According to ML-r²SCAN, MgIrZr [P-62m, no. 189] has a bulk-to-shear modulus ratio of 3.77.
According to ML-r2SCAN+rVV10, ZnBeAsF9 [C2, no. 5] has a bulk-to-shear modulus ratio of 1.48.
At the ML-r²SCAN level, LaN4 [I41/amd, no. 141] shows a bulk-to-shear modulus ratio of 2.78.
At the ML-r²SCAN level, Y3Nb4Al9Ag6W6 [P6/mmm] shows a bulk-to-shear modulus ratio of 1.91.
At the ML-r²SCAN level, Nb4AsGaC2 [P-6m2, no. 187] shows a bulk-to-shear modulus ratio of 1.70.
According to ML-r²SCAN, AgCuS4 [P2/c] has a bulk-to-shear modulus ratio of 2.37.
According to ML-r²SCAN, Al3Rh2Nb [C2/m, no. 12] has a bulk-to-shear modulus ratio of 2.09.
At the ML-r²SCAN level, SnV3YPC2 [P-6m2, no. 187] shows a bulk-to-shear modulus ratio of 1.60.
At the ML-r²SCAN level, IrNi3Sr2Si4 [P-4m2, no. 115] shows a bulk-to-shear modulus ratio of 1.64.
At the ML-r²SCAN level, WNiZn3 [C2/c] shows a bulk-to-shear modulus ratio of 2.54.
According to ML-r²SCAN, V4Cu3Ni [P4/mmm, no. 123] has a bulk-to-shear modulus ratio of 2.42.
At the ML-r²SCAN level, LaRuGe3 [Pm-3n] shows a bulk-to-shear modulus ratio of 2.13.